Surrogate-model predictions

Crystal  Symmetry  Case  Method  Remark  Result
α-Al2O3  -  nitrogen interstitial beside carbon substituting for oxygen  estimated HSE06  shallow levels aren't counted  transition level above valence band (+1/0) 3.93 eV
wurtzite AlN  -  La at an Al site next to Mn substituting for Al  ML-estimated HSE06  shallow levels aren't counted  +1/0 thermodynamic level (from VBM) 1.36 eV
beta-Ga2O3  C2/m  nearest-neighbor pair of a Mn atom at an interstitial site and Cd substituting for Ga  ML-estimated HSE06  shallow levels aren't counted  E(0/-1) − E_VBM 3.99 eV
α-quartz SiO2  -  Se on O's site next to Te on O's site  ML-predicted HSE06  shallow levels aren't counted  thermodynamic charge transition level (+2/+1) from the valence band 1.73 eV